# Machine-learning estimates for known or invented materials (not first-principles results)

| compound | space group | case | functional | remark | result |
|---|---|---|---|---|---|
| orthorhombic SrLaAuSi₃ | Fmmm | - | ML-r2SCAN meta-GGA | - | formation enthalpy -0.8 eV/atom |
| cubic Yb₂Pt₂O₇ | Fd-3m | - | ML-HSE06 hybrid DFT | - | predicted VBM–CBM gap 3.1 eV |
| ScNi2Ga on AlN(0001) | - | - | ML-r2SCAN meta-GGA | - | interfacial energy σ 1.4 J/m² |
| glassy Si₀.₅₁Y₀.₃₆La₀.₁₃O₁.₇₅₅ | - | - | ML-r2SCAN meta-GGA | a learned potential made the glass | ΔE_form -3.4 eV/atom |
| monoclinic K₅SiSb₃ | P2₁/c | - | ML-r²SCAN+rVV10 | - | electron effective mass m* 1.6 mₑ |
| glassy Al₀.₄₅Si₀.₂₈Ba₀.₂₇O₁.₅₀₅ | - | - | ML-r²SCAN+rVV10 | a learned potential made the glass | dens. 3.6 g/cm^3 |
| orthorhombic LiSrGe₂ | Pnma | neutral point defect Va_Li, at the Li-rich extreme | ML-r2SCAN meta-GGA | - | E_form 1.4 eV |
| glassy Ge₁₆Sb₁₄Se₄₅Te₂₅ | - | - | ML-r2SCAN meta-GGA | a learned potential made the glass | static relative permittivity 17 |